Surrogate-model predictions

surrogate r2SCAN+rVV10 predicts that BaF2(111) [Fm-3m] with a Hf5Ge3(0001) [P63/mcm] overlayer (remark: this method failed a lab check: work of separation) has a work of separation W_sep of 1.39 J/m^2.
surrogate r2SCAN+rVV10 gives SiO2(100) [P43212] with a MoP2(111) [Cmc21] overlayer (remark: this method failed a lab check: work of separation) a work of separation W_sep of 1.69 J/m^2.
surrogate r2SCAN+rVV10 gives CoAl(110) on MoC(10−11) (tungsten carbide structure) (remark: this method has passed no lab check, and failed one on pairs that react) a work of separation W_sep of 3.7 J/m^2.
surrogate r2SCAN+rVV10 predicts that Au(100) [Fm-3m] with a Hf2Si(001) [I4/mcm] overlayer has a work of separation W_sep of 4.46 J/m^2.
surrogate r2SCAN+rVV10 predicts that SmRh(110) [Pm-3m] with a NbGe2(0001) [P6222] overlayer has a work of separation W_sep of 2.94 J/m^2.
surrogate r2SCAN+rVV10 gives Pm-3m MgPd(100) on Fm-3m Rh(110) a work of separation W_sep of 3.43 J/m^2.
surrogate r2SCAN+rVV10 predicts that Zr(0001) on LaScO3(100) (orthorhombic perovskite structure) (remark: this method failed a lab check: a work of adhesion's change between two substrates) has a work of separation W_sep of 2.16 J/m^2.
surrogate r2SCAN+rVV10 predicts that P-31c Ti3O(10-11) on Pm-3m HoTl(100) has a work of separation W_sep of 3.28 J/m^2.
surrogate r2SCAN+rVV10 gives Be(10-11) [P63/mmc] with a Pt3Si(110) [C2/m] overlayer a work of separation W_sep of 3.81 J/m^2.
surrogate r2SCAN+rVV10 predicts that B6P(01-12) [R-3m] with a CuInS2(101) [I-42d] overlayer has a work of separation W_sep of 2.17 J/m^2.
surrogate r2SCAN+rVV10 predicts that Si3Ge(210) [P-4m2] [diamond structure (310)] with a GeO2(100) [P42/mnm] overlayer has a work of separation W_sep of 1.14 J/m^2.
surrogate r2SCAN+rVV10 gives Ag(111) [Fm-3m] with a HoMg(100) [Pm-3m] overlayer a work of separation W_sep of 2.22 J/m^2.
surrogate r2SCAN+rVV10 predicts that MgF2(100) [P42/mnm] with a Zn2V2O7(110) [C2/m] overlayer has a work of separation W_sep of 0.76 J/m^2.
surrogate r2SCAN+rVV10 predicts that Ca2Ge(100) [Pnma] with a MoTe2(001) [P21/m] overlayer (remark: this method failed a lab check: work of separation) has a work of separation W_sep of 0.77 J/m^2.
surrogate r2SCAN+rVV10 gives Rb2PtCl6(111) [Fm-3m] with a MoSi2(110) [I4/mmm] overlayer (remark: this method failed a lab check: work of separation) a work of separation W_sep of 0.77 J/m^2.
surrogate r2SCAN+rVV10 gives Fm-3m Pd(111) on P41212 TeO2(101) (remark: this method failed a lab check: work of separation) a work of separation W_sep of 1.2 J/m^2.
surrogate r2SCAN+rVV10 predicts that Ba3V2O8(0001) [R-3m] with a TaN(10-10) [P-62m] overlayer (remark: this method failed a lab check: work of separation) has a work of separation W_sep of 2.33 J/m^2.
surrogate r2SCAN+rVV10 predicts that AlP(110) [F-43m] with an Ir4Si5(001) [P21/m] overlayer (remark: this method failed a lab check: work of separation) has a work of separation W_sep of 1.57 J/m^2.
surrogate r2SCAN+rVV10 predicts that W2C(010) [Pbcn] with a Zn(0001) [P63/mmc] overlayer has a work of separation W_sep of 3.2 J/m^2.
surrogate r2SCAN+rVV10 predicts that NdSb(100) [Fm-3m] with a Ru2B3(10-12) [P63/mmc] overlayer has a work of separation W_sep of 2.39 J/m^2.
surrogate r2SCAN+rVV10 predicts that Ge(110) [Fd-3m] with a Sb2Se3(101) [Pnma] overlayer has a work of separation W_sep of 0.73 J/m^2.
surrogate r2SCAN+rVV10 predicts that TmTl(111) [Pm-3m] with a TaAs2(10-1) [C2/m] overlayer has a work of separation W_sep of 2.27 J/m^2.
surrogate r2SCAN+rVV10 predicts that YRh2(111) [Fd-3m] with a CoSn2(110) [I4/mcm] overlayer has a work of separation W_sep of 3.8 J/m^2.
surrogate r2SCAN+rVV10 predicts that SrTa2O6(100) [Pnma] with a NiSi2(110) [Fm-3m] overlayer (remark: this method failed a lab check: work of separation) has a work of separation W_sep of 1.09 J/m^2.
surrogate r2SCAN+rVV10 predicts that KYS2(0001) [R-3m] with a K2SnCl6(110) [Fm-3m] overlayer has a work of separation W_sep of 0.25 J/m^2.
surrogate r2SCAN+rVV10 predicts that MgPSe3(0001) [R-3] with a Cu(111) [Fm-3m] overlayer (remark: this method failed a lab check: work of separation) has a work of separation W_sep of 0.5 J/m^2.
surrogate r2SCAN+rVV10 gives C2/c Cu6Sn5(110) on P6222 NbGe2(0001) a work of separation W_sep of 2.33 J/m^2.
surrogate r2SCAN+rVV10 predicts that SnF4(001) [I4/mmm] with a Pd(110) [Fm-3m] overlayer (remark: this method failed a lab check: work of separation) has a work of separation W_sep of 0.53 J/m^2.
surrogate r2SCAN+rVV10 predicts that RhF3(0001) [R-3c] with an YPt3(111) [Pm-3m] overlayer (remark: this method failed a lab check: work of separation) has a work of separation W_sep of 3.64 J/m^2.
surrogate r2SCAN+rVV10 gives ZrSe2(0001) [P-3m1] with a MoP2(021) [Cmc21] overlayer (remark: this method failed a lab check: work of separation) a work of separation W_sep of 0.44 J/m^2.
surrogate r2SCAN+rVV10 gives ThRh3(100) [Pm-3m] with a NbO(110) [Pm-3m] overlayer a work of separation W_sep of 3.69 J/m^2.
surrogate r2SCAN+rVV10 gives CaBr2(010) [Pnnm] with a Ra(110) [Im-3m] overlayer (remark: this method failed a lab check: work of separation) a work of separation W_sep of 0.26 J/m^2.